ML estimates (not first-principles results):

Compound & Space group & Functional & Elastic constant C12 [GPa] \\
\hline
Sc5SbGa2 & Pbam & ML-r2SCAN & 47 \\
La3W2S9 & P-1 & ML-r2SCAN & 38 \\
Ca9Al2In6Co3Ge16 & Pmmm & ML-r2SCAN & 39 \\
Ca7Ni3 & P63mc & ML-r2SCAN & 21 \\
CrMo3(SbO4)6 & Pnnm & ML-r²SCAN+U & 70 \\
Ta3Ni3PdAs4 & Pm & ML-r2SCAN & 138 \\
ScZrIr6 & P4/mmm & ML-r2SCAN & 182 \\
K2Sb4O11 & C2/m & ML-r2SCAN & 51 \\
Er2TiSb2PtO12 & Cc & ML-r2SCAN & 115 \\
In6VC5 & Cmmm & ML-r2SCAN & 42 \\
Ca2LaRh6 & P6/mmm & ML-r2SCAN & 115 \\
Ca2TaGa4 & I4/mmm & ML-r²SCAN+rVV10 & 55 \\
Na2Nb4O7(SeO3)4 & P-1 & ML-r2SCAN & 34 \\
BaTiZnGeN4 & P-1 & ML-r2SCAN & 84 \\
La4MnNiRh2O12 & C2/m & ML-r²SCAN+U & 132 \\
Sc3Pd7B4 & C2/m & ML-r2SCAN & 130 \\
Mg3Ga2N4 & C2/c & ML-r2SCAN & 93 \\
C8H2O3F2 & P-1 & ML-r²SCAN+rVV10 & 10 \\
Hf4SiB7 & P-6m2 & ML-r2SCAN & 93 \\
La2HfInC & P4/mmm & ML-r2SCAN & 33 \\
ScPd6V & C2/m & ML-r2SCAN & 139 \\
BaIn2Al2 & C2 & ML-r2SCAN & 29 \\
Mg4CoPt8Rh & Pm & ML-r2SCAN & 135 \\
Y2Ag7Al3 & P2/m & ML-r2SCAN & 68 \\
Cr2Cu4GaSn & R-3m & ML-r2SCAN & 97 \\
Sr2MgZn4Ge3 & P-4m2 & ML-r2SCAN & 31 \\
Sr3Al3NbTi2Te14 & R-3 & ML-r2SCAN & 18 \\
Bi4Zn2GaGe & P4/mmm & ML-r2SCAN & 40 \\
SrCu3Ti4O12 & Im-3 & ML-r2SCAN & 132 \\
CoFe2S4 & C2/m & ML-r2SCAN & 29 \\
YBi2Ag2O4S2 & I4/mmm & ML-r²SCAN+rVV10 & 85 \\
Zr3Zn2Cu4 & C2/m & ML-r2SCAN & 95 \\